Machine-learning estimates, not calculations

We ran ML-predicted r²SCAN+rVV10 on a film of hexagonal PtSn(101̄0) on orthorhombic VB(111) and found that its interfacial work of separation is 2.16 J m⁻².
When Fd-3m LaRh2(110) on Pm-3n Nb3Ge(110) is calculated with ML-predicted r²SCAN+rVV10, the interfacial work of separation is 5.34 J m⁻².